# Output of a DFT surrogate for real and hypothetical materials (not simulated directly)

We ran ML-r²SCAN+rVV10 with HSE06 band edges on ZrSiSe/ML HfSe2 (remark: this method failed a lab check) and found that its Schottky barrier height for electrons is 0.31 eV. When Ta2Se/ML Bi2Se3 is calculated with ML-r²SCAN+rVV10 with HSE06 band edges (remark: this method failed a lab check), the Schottky barrier height for electrons is -0.78 eV. When monolayer BiOBr on PtTe is calculated with ML-r²SCAN+rVV10 with HSE06 band edges (remark: this method failed a lab check), the Schottky barrier height for electrons is -0.04 eV. We ran ML-r²SCAN+rVV10 with HSE06 band edges on CoSi2(111)/ML PtTe2 (remark: this method failed a lab check) and found that its Schottky barrier height for electrons is 0.87 eV. We ran ML-r²SCAN+rVV10 with HSE06 band edges on Ta(100)/ML HfSe2 (remark: this method failed a lab check) and found that its Schottky barrier height for electrons is 0.35 eV. We ran ML-r²SCAN+rVV10 with HSE06 band edges on WSi2(110)/ML GaTe (remark: this method failed a lab check) and found that its Schottky barrier height for electrons is 0.52 eV. When monolayer WSi2N4 on IrO2(110) is calculated with ML-r²SCAN+rVV10 with HSE06 band edges (remark: this method failed a lab check), the Schottky barrier height for electrons is 2.16 eV. We ran ML-r²SCAN+rVV10 with HSE06 band edges on Hf(0001)/ML BiOI (remark: this method failed a lab check) and found that its Schottky barrier height for electrons is -0.71 eV. We ran ML-r²SCAN+rVV10 with HSE06 band edges on monolayer PbI2 on Pd(111) (remark: this method failed a lab check) and found that its Schottky barrier height for electrons is 0.66 eV. We ran ML-r²SCAN+rVV10 with HSE06 band edges on monolayer GaTe on Ta(111) (remark: this method failed a lab check) and found that its Schottky barrier height for electrons is 1.22 eV. We ran ML-r²SCAN+rVV10 with HSE06 band edges on VS2/ML WS2 (remark: this method failed a lab check) and found that its Schottky barrier height for electrons is 1.66 eV. When CoSi2(110)/ML PbI2 is calculated with ML-r²SCAN+rVV10 with HSE06 band edges (remark: this method failed a lab check), the Schottky barrier height for electrons is 0.50 eV. When Pd(111)/ML WSi2N4 is calculated with ML-r²SCAN+rVV10 with HSE06 band edges (remark: this method failed a lab check), the Schottky barrier height for electrons is 1.34 eV. We ran ML-r²SCAN+rVV10 with HSE06 band edges on monolayer PbI2 on Ca2N (remark: this method failed a lab check) and found that its Schottky barrier height for electrons is 0.85 eV. When Tl(10-10)/ML MoS2 is calculated with ML-r²SCAN+rVV10 with HSE06 band edges (remark: this method failed a lab check), the Schottky barrier height for electrons is 0.24 eV. We ran ML-r²SCAN+rVV10 with HSE06 band edges on monolayer GaS on Rh(110) (remark: this method failed a lab check) and found that its Schottky barrier height for electrons is 0.97 eV. We ran ML-r²SCAN+rVV10 with HSE06 band edges on Nb(110)/ML phosphorene (remark: this method failed a lab check) and found that its Schottky barrier height for electrons is 0.60 eV. When PdBi2/ML MoSSe (Se side down) is calculated with ML-r²SCAN+rVV10 with HSE06 band edges (remark: this method failed a lab check), the Schottky barrier height for electrons is 0.51 eV. We ran ML-r²SCAN+rVV10 with HSE06 band edges on monolayer PtS2 on TaC(100) (remark: this method failed a lab check) and found that its Schottky barrier height for electrons is 0.75 eV. When CoSi2(110)/ML PdSe2 is calculated with ML-r²SCAN+rVV10 with HSE06 band edges (remark: this method failed a lab check), the Schottky barrier height for electrons is 1.08 eV. When Bi(0001)/ML HfS2 is calculated with ML-r²SCAN+rVV10 with HSE06 band edges (remark: this method failed a lab check), the Schottky barrier height for electrons is 0.23 eV. We ran ML-r²SCAN+rVV10 with HSE06 band edges on TiSe2/ML WSi2N4 (remark: this method failed a lab check) and found that its Schottky barrier height for electrons is 2.32 eV. We ran ML-r²SCAN+rVV10 with HSE06 band edges on WSi2(110)/ML WSe2 (remark: this method failed a lab check) and found that its Schottky barrier height for electrons is 0.63 eV. When Cu(110)/ML ZrS3 is calculated with ML-r²SCAN+rVV10 with HSE06 band edges (remark: this method failed a lab check), the Schottky barrier height for electrons is 0.22 eV.